Machine-learning estimates, not calculations

4H-carborundum in P6_3mc, Mg–Ti defect pair (Mg_{Si}–Ti_{C}) | ML-estimated HSE06 hybrid DFT | Eb (neutral pair from neutral constituents, > 0 is attractive) 2.52 eV
alpha-Al2O3 in R-3c, Fe on Al's site next to Nb on Al's site | ML-predicted HSE06 hybrid DFT | Eb (EF at the CBM, > 0 is attractive) 0.09 eV
monoclinic hafnium dioxide in P2_1/c, Nb–Co defect pair (Nb_{Hf}–Co_{i}) | surrogate HSE06 hybrid DFT (remark: shallow levels aren't counted) | double acceptor level (-/2-) below Ec 0.42 eV
diamond cubic elemental silicon, S–Na defect pair (S_{Si}–Na_{i}) | ML-HSE06 hybrid DFT | Eb (EF at midgap, > 0 is attractive) 0.35 eV